Approximate values from a learned model for known or invented materials:

When a (001)-oriented surface of monoclinic IrRh2Ba8 [C2/m, No. 12] is calculated with an ML model of the study of adsorption in HSE06 (starting from r2SCAN's structures), the DFT-HSE06 adsorption energy of atomic hydrogen is -0.66 eV. We ran ML-HSE06 on B on O's site in CsTa3O6(SO3)2 [P-3m1] (remark: further charges may be stable) and found that its trap level Et − Ev (1-/0) is 2.96 eV. When a stack with a mixed oxide of lithium (50%) and gadolinium (50%) between amorphous SiO2 and amorphous HfO2 is calculated with ML-r²SCAN (remark: a learned potential made the glass; this method failed a lab check; the HfO2 is largely crystalline), the threshold-voltage change (ΔVTH) is -0.698 V. We ran ML-r²SCAN on HfW2 on ZnS(001) and found that its energy per unit interface area is 0.46 J m⁻². When a (011)-oriented surface of orthorhombic AgAc2Te [Cmcm, No. 63] is calculated with ML-r2SCAN+rVV10, the workfunction is 2.87 eV. We ran ML-r²SCAN on Ho2Ni2Ag [P-3m1] and found that its bulk elastic modulus is 90 GPa. When amorphous Ge44Sb14Sn10S32 is calculated with ML-r2SCAN with HSE06's shift (remark: a learned potential made the glass; this method failed a lab check), the predicted Tauc-plot optical bandgap is 0.45 eV. When tetragonal Fe3Ga9LaSr2 [P4/mmm, No. 123] is calculated with ML-r²SCAN, the predicted bandgap energy is 0.00 eV. We ran ML-r2SCAN+rVV10 on a (11-1)-oriented surface of monoclinic RhTa2S6 [C2/m, No. 12] and found that its specific surface energy is 0.29 J m⁻². When the (104) surface of In8Si6S3O21 [P21] is calculated with ML-r²SCAN, the E_vac − E_VBM is 6.57 eV. When the (100) surface of Mg2TiO4 [P21] (from the bulk band edges) is calculated with ML-r²SCAN, the E_vac − E_VBM is 6.33 eV. When tetragonal Sn2Ge3Sb5As3 [I4mm, No. 107] is calculated with ML-HSE06, the predicted bandgap energy is 0.00 eV. We ran ML-HSE06 on rhombohedral Sn9ZrHf2O24 [R3, No. 146] and found that its predicted bandgap energy is 3.89 eV. When an In0.25Al0.0625Ga0.6875N/In0.0625Al0.375Ga0.5625N heterostructure (substrate: ZnO(10−10)) is calculated with ML-HSE06 + SOC (remark: this method failed a lab check), the ΔEv (first layer relative to the second layer) is 0.26 eV. We ran ML-RPBE on a (100)-oriented surface of cubic In8SbAs7 [F-43m, No. 216] and found that its hydrogen adsorption energy calculated with the RPBE functional is 0.46 eV. We ran ML-r2SCAN+rVV10 on YAlGeTe [P-3m1] and found that its bulk elastic modulus is 36.7 GPa. We ran ML-r2SCAN+rVV10 on amorphous gallium indium niobium oxide (Ga0.63In0.2Nb0.17O1.67) (remark: a learned potential made the glass) and found that its elastic modulus is 105 GPa. When a (102)-oriented surface of tetragonal Al3InSb4 [I-42m, No. 121] is calculated with ML-r²SCAN, the specific surface energy is 0.59 J m⁻². When monoclinic Ni21Cu14In9Ra6 [Cm, No. 8] is calculated with ML-r²SCAN, the bulk elastic modulus is 64 GPa. When AlN(0001) contacted by ZrAg is calculated with ML-r²SCAN, the energy per unit interface area is 1.79 J m⁻². We ran ML-r2SCAN with HSE06's shift on amorphous Ca-doped SrO (3 cation % Ca) (remark: a learned potential made the glass; this method failed a lab check) and found that its predicted Tauc-plot optical bandgap is 3.56 eV. We ran ML-HSE06 on monoclinic HgTlCsBr4 [P2_1/m, No. 11] and found that its predicted bandgap energy is 3.41 eV. When monoclinic CaZn2F6 [C2/m, No. 12] is calculated with ML-r2SCAN+U and HSE06, the ion-clamped dielectric constant is 2.08. When a (100)-oriented surface of orthorhombic HoSbSe3 [Pnma, No. 62] is calculated with ML-r²SCAN (remark: 4f levels left out), the E_vac − E_VBM is 5.52 eV. When an a-Gd0.8B0.2O1.5/Ge gate stack is calculated with ML-r2SCAN with hybrid band edges (remark: a learned potential made the glass; this method failed a lab check), the ΔEc (insulator relative to the semiconductor) is 2.90 eV. We ran ML-r²SCAN on amorphous Se-Si-Ge (36 at.% Si and 12 at.% Ge, balance Se) (remark: a learned potential made the glass) and found that its static relative permittivity εr is 9.1. When triclinic InGeAuS8 [P1, No. 1] is calculated with ML-r2SCAN and r2SCAN+rVV10, the ion-clamped dielectric constant is 6.54. When Fd-3m YPt2(100) on P63/mmc Li3As(0001) is calculated with ML-r2SCAN+rVV10 (remark: this method failed a lab check), the separation work is 1.58 J m⁻². When Ge3F4Br2 [Fdd2] is calculated with ML-r2SCAN+rVV10, the enthalpy of formation is -1.65 eV atom⁻¹. We ran ML-HSE06 on monoclinic C12H11ClN4O2Pd [C2/m, No. 12] and found that its predicted bandgap energy is 3.33 eV. We ran ML-HSE06 on a (0001)-oriented surface of 6H-perovskite Ru2LaBa3O9 (from the bulk band edges) and found that its E_vac − E_VBM is 2.48 eV. When orthorhombic AgBaAsS3 [Cmc2_1, No. 36] is calculated with ML-r2SCAN+rVV10, the predicted bandgap energy is 1.58 eV.